Estimates, from a fitted model

ML-estimated bulk modulus [GPa]:
MnRu | 193
AlS | 31.9
HoSbO₄ | 167
Pt₂HgS₃ | 78
SrNi5 | 118
As0.05Zr1.95Ni | 114
Bi₄PdCu₂O₉ | 62
Au0.34Pd0.66Te2 | 60
Si5B8 | 158
Hf₀.₀₁Zr₀.₉₉O | 192
HgRh2Se4 | 93
Cd₂MnRuO₆ | 179
Rb₇TaAs₄ | 17.3
Zn0.38Co0.62S (space group P63mc) | 73
TaAsO (space group P2₁/c, #14) | 189
Ni₄C | 211